Machine-learning estimates, not calculations

- Pnma Pt₂Ge₃(100) on a Pmmn CuTe(001) substrate: surrogate r2SCAN+rVV10 work of separation 1 J/m²
- P6₃/mmc Ta₂AlC(0001) on a P6₃22 Ni₃N(0001) substrate: surrogate r2SCAN+rVV10 work of separation 5.82 J/m²
- I4/mcm Hf2Ge(112) on Fm-3m Co2MnSn(111): surrogate r2SCAN+rVV10 work of separation 4.29 J/m²
- I4/mmm TiH₂(101) on an I4/mmm Pa(110) substrate: surrogate r2SCAN+rVV10 work of separation 2.4 J/m²